Crystal	Space group	Functional	Estimated bandgap [eV]
K3Cu2RhCl3F6	#187	ML-DFT-r2SCAN	0.0
Si$_4$PtS$_3$	P$\bar{1}$	ML-r2SCAN+D4	0.4
Sr$_2$PtAlSe$_6$	R$\bar{3}$m	ML-DFT-r2SCAN	0.0
EuYbH2Br2	P4mm	ML-DFT-r2SCAN	0.4
BaAg$_2$ZrF$_8$	P2/m	ML-DFT-r2SCAN	2.9
La$_2$Pt$_4$ZnPb$_3$	P$\bar{4}$m2	ML-DFT-r2SCAN	0.0
Sr$_3$La$_2$Ag$_3$Ge$_3$Sb$_6$Pd$_5$	I$\bar{4}$m2	ML-DFT-r2SCAN	0.0
YZrPd6	Fm-3m	ML-DFT-r2SCAN	0.0